Surrogate-model predictions

ML-estimated r2SCAN+rVV10 run on tetragonal Zr₂Si(001)/rhombohedral Ba₂PCl(101̄4) interface (remark: this method failed a lab check: work of separation) finished: interfacial work of separation = 1.37 J/m²
ML-estimated r2SCAN+rVV10 run on cubic NbO(100)/cubic LaPb₃(100) interface finished: interfacial work of separation = 2.13 J/m²
ML-estimated r2SCAN+rVV10 run on hexagonal PdTe(101̄0)/tetragonal W₂B(001) interface finished: interfacial work of separation = 3.22 J/m²
ML-estimated r2SCAN+rVV10 run on orthorhombic Y₃Ge₄(001)/orthorhombic Ag₃Sn(100) interface finished: interfacial work of separation = 1.52 J/m²